Machine-learning estimates, not calculations

[surrogate r2SCAN+rVV10] P4/mbm Nb3Si2(111)/P63/mmc Ti3Al(10-10): work of separation (WoS) = 4.27 J m-2
[surrogate r2SCAN+rVV10] C2/c Y2SiO5(11-1)/Fm-3m Rb2O(111): work of separation (WoS) = 1.33 J m-2